Predictions of a model fitted to DFT for real and hypothetical materials.

At the ML-r2SCAN level, a neutral Pt vacancy in WNiPt2 in Pmmm (Pt-rich) shows a formation energy of 2.35 eV. According to ML-r2SCAN, a neutral Bi vacancy in BiHf4Sn2O3 in R-3m (Bi-rich) has a formation energy of 0.70 eV. According to ML-r2SCAN+rVV10, a neutral sulfur vacancy (VS) in Mg2ZnS3 (magnesium zinc sulfide) in Cc (S-rich growth conditions) has a formation energy of 4.36 eV. According to ML-r2SCAN, a neutral phosphorus vacancy (VP) in Y4Pd12P (yttrium palladium phosphide) in Im-3m (P-rich growth conditions) has a formation energy of 2.65 eV. According to ML-r2SCAN+U, a neutral tellurium vacancy (VTe) in Si3Te7 in C2/c (Te-rich growth conditions) has a formation energy of 0.80 eV. At the ML-r2SCAN level, a neutral oxygen vacancy (VO) in ZrWO4 (zirconium tungsten oxide) in P2_1/c (O-rich growth conditions) shows a formation energy of 5.94 eV. According to ML-HSE06, a neutral oxygen vacancy (VO) in ordered Sn0.75Si0.25O2 in C222 (O-rich growth conditions) has a formation energy of 3.34 eV. According to ML-r2SCAN, a neutral Sb vacancy in NaSbF6 in Ia-3 (Sb-rich) has a formation energy of 14.92 eV. According to ML-r2SCAN+rVV10, a neutral Ag vacancy in AgInSeTe in Cc (Ag-rich) has a formation energy of 0.47 eV. At the ML-r2SCAN level, a neutral carbon vacancy (VC) in La3SbC in P6_3/mmc (C-rich growth conditions) shows a formation energy of 1.01 eV. According to ML-r2SCAN, a neutral Ge vacancy in Y4SiGeN2 in Pma2 (Ge-rich) has a formation energy of 2.04 eV. At the ML-r2SCAN level, a neutral palladium vacancy (VPd) in Mg2Pd5Zn intermetallic in Pbam (Pd-rich growth conditions) shows a formation energy of 1.31 eV. At the ML-r2SCAN level, a neutral germanium vacancy (VGe) in Ge2Ta9S6 in P-62m (Ge-rich growth conditions) shows a formation energy of 2.50 eV. According to ML-r2SCANh, a neutral selenium vacancy (VSe) in AlSrPSe in R3m (Se-rich growth conditions) has a formation energy of 4.15 eV. At the ML-r2SCAN level, a neutral oxygen vacancy (VO) in Cu3P7Pb6NO25 in P2_1 (O-rich growth conditions) shows a formation energy of 3.58 eV. At the ML-r2SCAN level, a neutral ruthenium vacancy (VRu) in La4RuTe3 (lanthanum ruthenium telluride) in P2/c (Ru-rich growth conditions) shows a formation energy of 1.06 eV. At the ML-r2SCAN level, a neutral Rh vacancy in Rh2InSn in Fm-3m (Rh-rich) shows a formation energy of 0.11 eV. According to ML-r2SCAN, a neutral tantalum vacancy (VTa) in AcCoTa2 intermetallic in Amm2 (Ta-rich growth conditions) has a formation energy of 2.03 eV. According to ML-r2SCAN, a neutral oxygen vacancy (VO) in Sr2TmTaO6 (strontium thulium tantalum oxide) in Imm2 (O-rich growth conditions) has a formation energy of 6.94 eV. According to ML-r2SCAN, a neutral nitrogen vacancy (Vac(N)) in Be2VN3 (beryllium vanadium nitride) in Cmc2_1 (N-rich growth conditions) has a formation energy of 2.92 eV. At the ML-r2SCAN+U level, a neutral oxygen vacancy (VO) in CoAgPO4 in P-1 (O-rich growth conditions) shows a formation energy of 4.11 eV. According to ML-PBEsol, a neutral O vacancy in Cs4Y4PdPt3O16 in R-3m (O-rich) has a formation energy of 2.31 eV. According to ML-r2SCAN+rVV10, a neutral sulfur vacancy (VS) in PbS (lead sulfide) in Cmcm (S-rich growth conditions) has a formation energy of 2.41 eV. According to ML-r2SCAN+rVV10, a neutral indium vacancy (VIn) in AsInO2 in R-3m (In-rich growth conditions) has a formation energy of 3.66 eV.